Surrogate-model predictions for possibly hypothetical materials (not calculations).

Compound & Space group & Functional & Elastic tensor component C66 [GPa] \\
\hline
Au1 Mg4 Sn2 & Cmmm & ML-r2SCAN meta-GGA & 20.0 \\
Al4 Rh5 Ti1 & P4/mmm & ML-r2SCAN meta-GGA & 101.0 \\
Be1 Mg3 O4 & I-42m & ML-r2SCAN meta-GGA & 86.9 \\
Al3 Fe2 La4 V1 & Imm2 & ML-r2SCAN meta-GGA & 34.0 \\
Br5 Fe1 Tl3 & I4/mcm & ML-r2SCAN+U+rVV10 & 10.9 \\
Zn2Sn2Sb3P & C2 & ML-r2SCAN+rVV10 & 38.3 \\
Co3 Ga2 La2 Li1 Pd9 & P1 & ML-r2SCAN meta-GGA & 43.0 \\
Ba3 O5 S1 Sc2 & P4/mmm & ML-r2SCAN meta-GGA & 84.8 \\
Co2 Pt5 Sb4 Sc12 & P4/mmm & ML-r2SCAN meta-GGA & 53.2 \\
Co2 Ge1 S2 Te3 Tl1 & Cccm & ML-r2SCAN meta-GGA & 16.4 \\
Mn7 P8 V10 Zr1 & C2 & ML-r2SCAN meta-GGA & 117.1 \\
Ag1 Eu1 Nd1 O3 & Pnma & ML-r2SCAN meta-GGA & 35.0 \\